Surrogate-model predictions

At the surrogate HSE06 level, B on Mg's site next to Zn on Mg's site in periclase (MgO) (remark: shallow levels aren't counted) shows a position of the 0/-1 level above the VBM of 5.94 eV.
At the ML-predicted HSE06 level, C on Sn's site next to Na on Sn's site in litharge-type SnO (remark: shallow levels aren't counted) shows a ε(+1/-1) − E_V of 0.46 eV.